Surrogate-model predictions

| Compound | System | Theory | Remark | Result |
|---|---|---|---|---|
| 4H-SiC | Pd on Si's site next to Ti on Si's site | surrogate HSE06 | shallow levels aren't counted | transition level above valence band (-1/-2) 2.34 eV |
| theta-Al2O3 | nearest-neighbour pair of a single N interstitial and W substituting for Al | ML-predicted HSE06 | shallow levels aren't counted | 0/-1 ionization level above the VBM 5.32 eV |
| β-Ga2O3 | W_Ga-V_Ga pair | surrogate HSE06 | shallow levels aren't counted | 0/-1 thermodynamic level (from VBM) 2.74 eV |
| monoclinic HfO2 | Br_O-Hf_i pair | ML-estimated HSE06 | shallow levels aren't counted | transition level above valence band (-1/-2) 5.47 eV |